{"compound": "KPb2InBr6", "space_group": "R3, #146", "method": "ML-r²SCAN+rVV10", "predicted minimum direct band gap with spin-orbit coupling [eV]": 1.78}
{"compound": "Hg6Sb5Br7", "space_group": "Pa-3", "method": "ML-r²SCAN+rVV10", "predicted minimum direct band gap with spin-orbit coupling [eV]": 1.66}
{"compound": "CaSbF5", "space_group": "P1, #1", "method": "ML-hybrid DFT (HSE06)", "predicted minimum direct band gap with spin-orbit coupling [eV]": 6.08}
{"compound": "Na3Ba2NbS6", "space_group": "C2/m", "method": "ML-r²SCAN+rVV10", "predicted minimum direct band gap with spin-orbit coupling [eV]": 1.48}
{"compound": "Ge4H12N2O8SeU", "space_group": "C2/m, #12", "method": "ML-hybrid DFT (HSE06)", "predicted minimum direct band gap with spin-orbit coupling [eV]": 3.31}
{"compound": "MoSe5O13", "space_group": "P3", "method": "ML-r²SCAN+rVV10", "predicted minimum direct band gap with spin-orbit coupling [eV]": 1.95}
{"compound": "Ca3Pb3Se2S4", "space_group": "P4/mmm", "method": "ML-hybrid DFT (HSE06)", "predicted minimum direct band gap with spin-orbit coupling [eV]": 0.49}
{"compound": "KFe2Al3F12", "space_group": "R-3m, #166", "method": "ML-DFT (r2SCAN)", "predicted minimum direct band gap with spin-orbit coupling [eV]": 1.73}
{"compound": "K5Rb2Na3PbO22", "space_group": "P2_1/c, #14", "method": "ML-hybrid DFT (HSE06)", "predicted minimum direct band gap with spin-orbit coupling [eV]": 2.75}
{"compound": "Rb3Dy2YGa4Te12", "space_group": "P-4, #81", "method": "ML-r²SCAN+rVV10", "remark": "4f levels left out", "predicted minimum direct band gap with spin-orbit coupling [eV]": 1.22}
{"compound": "Ca3Ce2ThP6", "space_group": "C2/m", "method": "ML-r²SCAN+rVV10", "predicted minimum direct band gap with spin-orbit coupling [eV]": 0.78}
{"compound": "ordered In0.4Al0.6As", "space_group": "I-4m2, #119", "method": "ML-DFT (r2SCAN)", "predicted minimum direct band gap with spin-orbit coupling [eV]": 1.32}
{"compound": "Ba5Re3O15I", "space_group": "P63cm", "method": "ML-hybrid DFT (HSE06)", "predicted minimum direct band gap with spin-orbit coupling [eV]": 3.09}
{"compound": "TlLiO(SeO4)", "space_group": "C2/c, #15", "method": "ML-hybrid DFT (HSE06)", "predicted minimum direct band gap with spin-orbit coupling [eV]": 3.19}
{"compound": "SbClO2F6", "space_group": "P2/c, #13", "method": "ML-r²SCAN+rVV10", "predicted minimum direct band gap with spin-orbit coupling [eV]": 2.69}
{"compound": "CaP2", "space_group": "P2_1/c, #14", "method": "ML-hybrid DFT (HSE06)", "predicted minimum direct band gap with spin-orbit coupling [eV]": 1.46}
{"compound": "Y2Bi2I7", "space_group": "Cm, #8", "method": "ML-hybrid DFT (HSE06)", "predicted minimum direct band gap with spin-orbit coupling [eV]": 0.73}
{"compound": "Pd2RuO6", "space_group": "C2/m, #12", "method": "ML-hybrid DFT (HSE06)", "predicted minimum direct band gap with spin-orbit coupling [eV]": 1.89}
{"compound": "NaSbB2O6", "space_group": "Cc, #9", "method": "ML-DFT (r2SCAN)", "predicted minimum direct band gap with spin-orbit coupling [eV]": 4.19}
{"compound": "Ca2Sn3O8", "space_group": "R-3m, #166", "method": "ML-hybrid DFT (HSE06)", "predicted minimum direct band gap with spin-orbit coupling [eV]": 4.33}
{"compound": "HgGaSi5As3", "space_group": "P1, #1", "method": "ML-r²SCAN+rVV10", "predicted minimum direct band gap with spin-orbit coupling [eV]": 0.93}
{"compound": "Si2Pt3C10O30", "space_group": "P-1, #2", "method": "ML-hybrid DFT (HSE06)", "predicted minimum direct band gap with spin-orbit coupling [eV]": 3.17}
{"compound": "Tl3YSc2Se6", "space_group": "C2/m, #12", "method": "ML-r²SCAN+rVV10", "predicted minimum direct band gap with spin-orbit coupling [eV]": 1.46}
{"compound": "BaIrI4", "space_group": "P2/m, #10", "method": "ML-r²SCAN+rVV10", "predicted minimum direct band gap with spin-orbit coupling [eV]": 1.01}